Nd(SO4)F (Pnma) by ML-DFT (r2SCAN) -> characteristic Debye temperature Θ 372 K
V5Cr4Ga (Pm) by ML-DFT (r2SCAN) -> characteristic Debye temperature Θ 439 K
MgCu6Al8 (R-3) by ML-DFT (r2SCAN) -> characteristic Debye temperature Θ 510 K
Na2BaCoV2O8 (P-3) by ML-r²SCAN+U -> characteristic Debye temperature Θ 408 K
Sr3Ca5Nb2V2Mo3 (P3m1) by ML-DFT (r2SCAN) -> characteristic Debye temperature Θ 217 K
Fe2PdSn (F-43m) by ML-DFT (r2SCAN) -> characteristic Debye temperature Θ 278 K
CdMn2Se4 (Fd-3m) by ML-DFT (r2SCAN) -> characteristic Debye temperature Θ 171 K
LaY16Pd3Pb20 (Immm) by ML-r²SCAN+rVV10 -> characteristic Debye temperature Θ 200 K
Y2SnS (I41/amd) by ML-DFT (r2SCAN) -> characteristic Debye temperature Θ 321 K
YPtPdIn2 (P4/nmm) by ML-DFT (r2SCAN) -> characteristic Debye temperature Θ 161 K
SrCa2(AsO4)2 (R-3m) by ML-DFT (r2SCAN) -> characteristic Debye temperature Θ 437 K
Sr2Ag3Zn (Pmm2) by ML-DFT (r2SCAN) -> characteristic Debye temperature Θ 185 K